HfSiS(001) [P4/nmm] grown on Bi12SiO20(110) [I23] | ML-r²SCAN+rVV10 (remark: this method failed a lab check) | W_sep: 0.43 J m-2
TeO3(0001) [R-3c] grown on LaLuO3(001) [Pnma] | ML-r²SCAN+rVV10 (remark: this method failed a lab check) | W_sep: 2.83 J m-2
SmSI(0001) [R-3m] grown on SrMoO4(001) [I41/a] | ML-r²SCAN+rVV10 (remark: this method failed a lab check) | W_sep: 0.26 J m-2
PtSe2(0001) [P-3m1] grown on SiC2N4(100) [Pn-3m] | ML-r²SCAN+rVV10 (remark: this method failed a lab check) | W_sep: 0.29 J m-2
Al(100) [Fm-3m] grown on BiInO3(100) [Pna21] | ML-r²SCAN+rVV10 (remark: this method failed a lab check) | W_sep: 2.20 J m-2
P63/mmc MoS2(0001) on P63/mmc CuAlO2(11-20) | ML-r²SCAN+rVV10 (remark: this method failed a lab check) | W_sep: 0.48 J m-2
SnO2(110) [P42/mnm] grown on ZrSi2(010) [Cmcm] | ML-r²SCAN+rVV10 (remark: this method failed a lab check) | W_sep: 2.62 J m-2
P63/mmc Dy(0001) on P-6m2 ZrTe(10-10) | ML-r²SCAN+rVV10 (remark: this method failed a lab check) | W_sep: 1.92 J m-2
NbN(10-12) [P-6m2] grown on Li2PdO2(011) [Immm] | ML-r²SCAN+rVV10 (remark: this method failed a lab check) | W_sep: 3.27 J m-2
Fddd TiSi2(001) on P-3m1 CaCd2As2(0001) | ML-r²SCAN+rVV10 (remark: this method failed a lab check) | W_sep: 1.30 J m-2
HfO2(100) [P42/nmc] grown on SrTe(100) [Fm-3m] | ML-r²SCAN+rVV10 (remark: this method failed a lab check) | W_sep: 0.81 J m-2
P4/mbm V3B2(110) on Pnma CaZrO3(010) | ML-r²SCAN+rVV10 (remark: this method failed a lab check) | W_sep: 2.45 J m-2
TaVO5(100) [Pnma] grown on ZnO(10-10) [P63mc] | ML-r²SCAN+rVV10 (remark: this method failed a lab check) | W_sep: 0.74 J m-2
Pnnm RuAs2(010) on P63/mmc CuScO2(11-20) | ML-r²SCAN+rVV10 (remark: this method failed a lab check) | W_sep: 0.88 J m-2
ScSb(100) [Fm-3m] grown on RbTbS2(10-14) [R-3m] | ML-r²SCAN+rVV10 (remark: this method failed a lab check) | W_sep: 0.66 J m-2
AlP(110) [F-43m] grown on LaPd3(111) [Pm-3m] | ML-r²SCAN+rVV10 (remark: this method failed a lab check) | W_sep: 1.99 J m-2
Sb(01-15) [R-3m] grown on KCdF3(110) [Pm-3m] | ML-r²SCAN+rVV10 (remark: this method failed a lab check) | W_sep: 0.36 J m-2
Sb(01-15) [R-3m] grown on MgB9N(0001) [R-3m] | ML-r²SCAN+rVV10 (remark: this method failed a lab check) | W_sep: 1.25 J m-2
Pnma TiSi(210) on P-3m1 BaMg2Sb2(10-11) | ML-r²SCAN+rVV10 (remark: this method failed a lab check) | W_sep: 0.93 J m-2
BaSe(100) [Fm-3m] grown on P(010) [Cmce] | ML-r²SCAN+rVV10 (remark: this method failed a lab check) | W_sep: 0.38 J m-2
SrBi2Ta2O9(100) [Cmc21] grown on Al2O3(01-12) [R-3c] | ML-r²SCAN+rVV10 (remark: this method failed a lab check) | W_sep: 1.89 J m-2
Au2O3(010) [Fdd2] grown on YBO3(100) [Cmcm] | ML-r²SCAN+rVV10 (remark: this method failed a lab check) | W_sep: 1.80 J m-2
Cr(110) [Im-3m] grown on AlGa3N4(010) [Cm] [wurtzite (11-20)] | ML-r²SCAN+rVV10 (remark: this method failed a lab check) | W_sep: 2.87 J m-2
AlB2(10-11) [P6/mmm] grown on AgAlO2(10-10) [P63/mmc] | ML-r²SCAN+rVV10 (remark: this method failed a lab check) | W_sep: 1.65 J m-2
TiPtSn(110) [F-43m] grown on Na2S5(110) [Pnma] | ML-r²SCAN+rVV10 (remark: this method failed a lab check) | W_sep: 2.06 J m-2
LaAlO3(10-14) [R-3c] grown on La2Si2O7(011) [P21/c] | ML-r²SCAN+rVV10 (remark: this method failed a lab check) | W_sep: 1.11 J m-2
Fm-3m Al(100) on P2/c NiWO4(010) | ML-r²SCAN+rVV10 (remark: this method failed a lab check) | W_sep: 1.07 J m-2
Fm-3m Na2Te(110) on P21/c LaTaO4(100) | ML-r²SCAN+rVV10 (remark: this method failed a lab check) | W_sep: 0.73 J m-2
Ru(0001) [P63/mmc] grown on Al2TiO5(010) [Cmcm] | ML-r²SCAN+rVV10 (remark: this method failed a lab check) | W_sep: 1.29 J m-2
In2Ge2O7(010) [C2/m] grown on ZnGeAs2(100) [I-42d] | ML-r²SCAN+rVV10 (remark: this method failed a lab check) | W_sep: 1.25 J m-2
Mo3B2(100) [P4/mbm] grown on Na3AgO2(110) [Ibam] | ML-r²SCAN+rVV10 (remark: this method failed a lab check) | W_sep: 2.29 J m-2
KYS2(10-14) [R-3m] grown on Zn2SnO4(010) [Imma] [spinel (110)] | ML-r²SCAN+rVV10 (remark: this method failed a lab check) | W_sep: 1.59 J m-2